Machine-learning estimates, not calculations

At the surrogate r2SCAN+rVV10 level, P-3m1 HfTe2(0001) on P4/nmm LaOF(101) (remark: this method failed a lab check: work of separation) shows a work of separation W_sep of 0.4 J m⁻².
At the surrogate r2SCAN+rVV10 level, tetragonal Li2CN2(101) covered by cubic SrTe(100) shows a work of separation W_sep of 0.5 J m⁻².
According to surrogate r2SCAN+rVV10, Pnma NaMgF3(010) on Pna21 ZnGeN2(010) has a work of separation W_sep of 1.4 J m⁻².
At the surrogate r2SCAN+rVV10 level, cubic Si(111) covered by monoclinic Nb2Se(100) (remark: this method failed a lab check: work of separation) shows a work of separation W_sep of 2 J m⁻².
At the surrogate r2SCAN+rVV10 level, rhombohedral RbHoS2(10-14) covered by cubic SrTl(110) (remark: this method failed a lab check: work of separation) shows a work of separation W_sep of 0.9 J m⁻².
According to surrogate r2SCAN+rVV10, cubic ZnRh2O4(110) covered by cubic GaSb(110) has a work of separation W_sep of 2.1 J m⁻².
According to surrogate r2SCAN+rVV10, tetragonal HfO2(001) covered by tetragonal Ti5Te4(110) (remark: this method failed a lab check: work of separation) has a work of separation W_sep of 1 J m⁻².
According to surrogate r2SCAN+rVV10, Pm-3n V3Si(110) on Pm-3m LuPd(110) has a work of separation W_sep of 3.4 J m⁻².
According to surrogate r2SCAN+rVV10, cubic Th(111) covered by hexagonal Ru7B3(11-20) has a work of separation W_sep of 4.7 J m⁻².
At the surrogate r2SCAN+rVV10 level, F-43m CuI(110) on F-43m GaSb(110) shows a work of separation W_sep of 0.8 J m⁻².
According to surrogate r2SCAN+rVV10, monoclinic ZrS3(001) covered by orthorhombic ScAlO3(100) has a work of separation W_sep of 0.4 J m⁻².
According to surrogate r2SCAN+rVV10, tetragonal Bi2O2Se(112) covered by orthorhombic BeO2H2(011) has a work of separation W_sep of 0.4 J m⁻².